Surrogate-model predictions

Q: What does ML-estimated DFT-HSE06 give for a substitutional fluorine impurity at the oxygen site adjacent to an interstitial vanadium atom in magnesium oxide (MgO) (remark: shallow levels aren't counted)?
A: The transition level ε(+2/+1) measured from the VBM is 4.93 eV.